Surrogate-model predictions

the cubic HoTl(100)/hexagonal NbAu2(10-11) interface was studied in ML-estimated r2SCAN+rVV10, where its work of separation (WoS) equals 3.29 J m-2.
the hexagonal Co(0001)/β-ThCl4(100) interface was studied in ML-estimated r2SCAN+rVV10 (remark: this method failed a lab check: work of separation), where its work of separation (WoS) equals 0.3 J m-2.